Source of all values: a machine-learned model estimating the named method's output, not calculations or measurements. Some random noise has been added.

As for Nb-terminated aluminium diboride-structured NbB2(0001) covered first with C at a dose of 6.7e14 cm^-2 and then with In(101) (remark: this method has passed no lab check, and failed one on pairs that react), the work of separation after relaxation with ML-predicted r²SCAN+rVV10 comes out at 2.7 J/m².
For the bulk-to-interface transfer energy (dopant energy at the best interface site minus that in the semiconductor) for substitutional Te in the interfacial region of Si0.6Ca0.4O1.16N0.29/SiGe(100) (remark: an idealized interface; a learned potential made the glass), the ML-predicted DFT (r2SCAN) value is -0.6 eV.
ML-predicted hybrid DFT (HSE06) | the zinc–nitrogen complex (Zn$_{\mathrm{Si}}$–N$_{\mathrm{Si}}$) in zinc-blende SiGe (F-43m, cubic, an ordered alloy) | binding energy E$_{b}$ (neutral defects, > 0 is attractive) | 1.30 eV
The binding energy (positive if they attract) (between neutral defects) for a substitutional P impurity at the S site neighboring a substitutional La impurity at the Zn site in cubic SZn, according to ML-predicted hybrid DFT (HSE06), is about 2.8 eV.
Next is an interface between YGe (CrB type) and SiGe(100) containing Bi on the Si sublattice (remark: an idealized interface), where ML-predicted DFT (r2SCAN) puts the bulk-to-interface segregation energy at about -1.12 eV.
Note that the ML-predicted hybrid DFT (HSE06) E_bind (positive if bound) for neutral pair from neutral constituents for a La–Al defect pair (La_Si–Al_i) in zinc-blende Si0.5Ge0.5 (F-43m, ordered arrangement of the alloy atoms) is 2.7 eV.
As for substitutional Se neighboring substitutional Te (Se_Ge–Te_Ge) in Ge, the association energy (positive if bound) for neutral defects with ML-predicted hybrid DFT (HSE06) comes out at 1.7 eV.
According to ML-predicted DFT (r2SCAN), the best-site segregation energy for the Sn-on-Si substitution at the interface between YPt2 (relaxed from COD 2310882) and Si(110) (remark: an idealized interface) equals about -0.6 eV.
Checked the ML-predicted DFT (r2SCAN) segregation energy (negative when the best interface site is more stable than a site inside the semiconductor) for one Pd atom in an interstitial position at the plane of contact between LaIr2 (relaxed from COD 2310884) and SiGe(100) (remark: an idealized interface) and got -1.5 eV.
ML-predicted hybrid DFT (HSE06) puts the binding energy (energy released on pairing) for neutral pair from neutral constituents for a complex of hydrogen at the germanium position and a niobium interstitial defect in zinc blende Si0.5Ge0.5 (ordered mixed crystal) at about 2.3 eV.
According to ML-predicted r²SCAN+rVV10, the work of adhesion (energy per area to part the interface into relaxed surfaces, leaving the impurity where the energy is lower) for the Sb(0001)/Nb-terminated aluminium diboride-structured NbB2(0001) boundary decorated with 2.8e14 atoms/cm² of H (remark: this method has passed no lab check, and failed one on pairs that react) equals about 1.8 J/m².
Turning to the complex formed by aluminum substituting for boron and nickel in an interstitial position in hexagonal BN, the ML-predicted hybrid DFT (HSE06) binding energy (positive if they attract) (between neutral defects) amounts to 1.68 eV.
In the case of Be on Ge's site next to interstitial Ni in zinc-blende SiGe (F-43m, an ordered alloy), the E$_{bind}$ for neutral defects (positive if bound) from ML-predicted hybrid DFT (HSE06) is about 1.9 eV.
